Machine-learning estimates, not calculations

Q: What does ML-predicted r2SCAN+rVV10 give for a tetragonal Pd₄S (100)/full-Heusler Co₂FeAl (110) stack?
A: The work of separation W_sep is 3.76 J/m2.

Task: estimate the ML-predicted r2SCAN+rVV10 result for Fd-3m NdPt2(111) on P63/mmc Re(0001).
Answer: work of separation W_sep 3.98 J/m2